Learned estimates of DFT results for real and hypothetical materials (not first-principles results).

When orthorhombic Ti₄Mg₅Ca₅N₁₂ (space group Cmce) is calculated with ML-r²SCAN, the formation energy is -1.34 eV/atom.
We ran ML-r²SCAN on tetragonal Al₂FeSi (space group P4₂/mnm) and found that its formation energy is -0.14 eV/atom.
We ran ML-r²SCAN on Ta20Ir3Ga7 (space group Pm) and found that its formation energy is -0.33 eV/atom.
We ran ML-r²SCAN on rhombohedral Sr₃Ba (space group R3̄m) and found that its formation energy is 0.02 eV/atom.
We ran ML-r²SCAN on monoclinic Al₂Ga₃Pd₄ (space group C2/m) and found that its formation energy is -0.66 eV/atom.
When hexagonal Ba₃Sc₃Sn₆Ge₄Pd₂ (space group P6̄c2) is calculated with ML-r²SCAN, the formation energy is -0.64 eV/atom.
We ran ML-r²SCAN on monoclinic AgGd₂RbBTe₄Se (space group C2/c) and found that its formation energy is -1.12 eV/atom.
We ran ML-r²SCAN on orthorhombic PdNi₃Cr₃ (space group Amm2) and found that its formation energy is 0.02 eV/atom.
We ran ML-r²SCAN+D4 on trigonal HfS₂O₆ (space group P3̄) and found that its formation energy is -2.07 eV/atom.
When double perovskite IrMgCa₂O₆ is calculated with ML-r²SCAN, the formation energy is -2.31 eV/atom.
When monoclinic AlMgLiSb₂ (space group P2/m) is calculated with ML-r²SCAN, the formation energy is -0.45 eV/atom.
When monoclinic PbCuAg₅Y₃ (space group C2/m) is calculated with ML-r²SCAN, the formation energy is -0.28 eV/atom.
We ran ML-r²SCAN+U on trigonal GaCeTeO₆ (space group P3̄1c) and found that its formation energy is -2.31 eV/atom.
We ran ML-r²SCAN+rVV10 on orthorhombic Ba₄SbAsO (space group Cmcm) and found that its formation energy is -1.80 eV/atom.
We ran ML-optB86b-vdW on TiTl2CoCuF12 (space group R3m) and found that its formation energy is -2.35 eV/atom.
We ran ML-r²SCAN on monoclinic Au₃Pt₉Ni₁₄Gd₄Pr₆ (space group Cm) and found that its formation energy is -0.68 eV/atom.
We ran ML-r²SCAN+rVV10 on tetragonal SnHgCu₂Te₄ (space group I4̄) and found that its formation energy is -0.15 eV/atom.
We ran ML-r²SCAN on rhombohedral AlSb₃Te₂S₄ (space group R3̄m) and found that its formation energy is -0.38 eV/atom.
When triclinic Cu₁₀ScLa₃B₈ (space group P1) is calculated with ML-r²SCAN, the formation energy is -0.29 eV/atom.
We ran ML-GGA-PBEsol on triclinic PtRuCo₄Ti₂Zr₂ (space group P1) and found that its formation energy is -0.50 eV/atom.
When Cs2ThS4 (space group I4/mmm) is calculated with ML-r²SCAN+rVV10, the formation energy is -1.67 eV/atom.
We ran ML-r²SCAN on tetragonal Bi₁₀Ga₇MgLa₁₅ (space group P4/mmm) and found that its formation energy is -0.95 eV/atom.
When Ca3Zr2Si3C (space group Immm) is calculated with ML-r²SCAN, the formation energy is -0.57 eV/atom.
We ran ML-r²SCAN on cubic BiRa₂SbO₆ (space group Pm3̄m) and found that its formation energy is -2.16 eV/atom.